Calculated results with some random noise added

approximate r2SCAN predicts that Ga migration by the vacancy mechanism in Co (P63/mmc) (hcp, on Co's site, paired with a vacancy of Co) has an activation energy for migration (in all three dimensions) of 0.49 eV.
approximate DFT-r2SCAN predicts that interstitial vanadium diffusion in MgO (magnesium oxide) (triply positive, unpaired electrons: 2) (remark: In r2SCAN a form with the displaced host atom further from the guest, or the host further rearranged, lies up to 0.7 eV below the lowest compact form) has a migration energy (E_m) for three-dimensional transport of 0.38 eV.